{"compound": "non-crystalline Te0.87P0.13O1.1N0.64", "method": "ML-r2SCAN+rVV10", "remark": "a learned potential made the glass", "elastic modulus [GPa]": 47.8}
{"compound": "non-crystalline Al2O3–CaO–SiO2 (46 mol% Al2O3, 30.7 mol% CaO, 23.4 mol% SiO2)", "method": "ML-r2SCAN+rVV10", "remark": "a learned potential made the glass", "elastic modulus [GPa]": 104}
{"compound": "non-crystalline Nb2O5–SrO (55 mol% Nb2O5, 45 mol% SrO)", "method": "ML-r2SCAN+rVV10", "remark": "a learned potential made the glass", "elastic modulus [GPa]": 62}
{"compound": "non-crystalline La2O3–Al2O3–TiO2–SrO (40.5 mol% La2O3, 24.8 mol% Al2O3, 28.1 mol% TiO2, 6.6 mol% SrO)", "method": "ML-r2SCAN+rVV10", "remark": "a learned potential made the glass", "elastic modulus [GPa]": 90}
{"compound": "a-Ni48Ti26W26", "method": "ML-r²SCAN", "remark": "a learned potential made the glass; the modulus is about 15% above a fully relaxed glass's", "elastic modulus [GPa]": 144}
{"compound": "non-crystalline ZnO–In2O3–SiO2 (64.8 mol% ZnO, 13.6 mol% In2O3, 21.6 mol% SiO2)", "method": "ML-r2SCAN+rVV10", "remark": "a learned potential made the glass", "elastic modulus [GPa]": 91}
{"compound": "amorphous Y54Si37Ti9 oxide", "method": "ML-r2SCAN+rVV10", "remark": "a learned potential made the glass", "elastic modulus [GPa]": 99}
{"compound": "amorphous In56Si38Ge6 oxide", "method": "ML-r2SCAN+rVV10", "remark": "a learned potential made the glass", "elastic modulus [GPa]": 87}